Na2O2 (disodium peroxide) in P-62m by ML-DFT-r2SCAN → static permittivity 5.58
Cu2WO4 in P-1, N on O's site by ML-DFT-HSE06 (remark: further charges may be stable) → transition level above valence band (+1/0) 0.14 eV
HoTe(100) [Fm-3m]/Rh(110) [Fm-3m] by ML-r2SCAN+rVV10 (remark: this method failed a lab check) → work of separation 3.14 J/m²
RbTl3Nb4O9(CO4)2 in P-1 by ML-DFT-HSE06 → predicted band gap 3.73 eV